Calculated results with some random noise added

formula	symmetry	case	functional	remark	result
monoclinic HfO2	-	C on O's site next to Sn on Hf's site	approximate HSE06	some electrons of C_O–Sn_Hf(-4) may be the host's own	binding energy (positive if they attract) (C_O(-2) + Sn_Hf(-2) → C_O–Sn_Hf(-4)) -1.07 eV
α-Al2O3	R-3c	first-neighbour pair formed by the Ti_Al substitutional defect and the Ge_Al substitutional defect	approximate HSE06	-	reaction energy gain for Ge_Al(+1) + Ti_Al(+1) → Ge_Al–Ti_Al(+2) -0.55 eV
beta-Ga2O3	C2/m	Mg_Ga substitution next to a missing O atom	approximate HSE06	-	binding energy (positive if they attract) (Mg_Ga(-1) + v_O(+2) → Mg_Ga–v_O(+1)) 0.86 eV
4H-SiC	-	substitutional Ti on the Si site immediately neighbouring one F atom in place of a host C atom	approximate HSE06	-	binding energy of the complex formed via F_C(+3) + Ti_Si(0) → F_C–Ti_Si(+3) 0.7 eV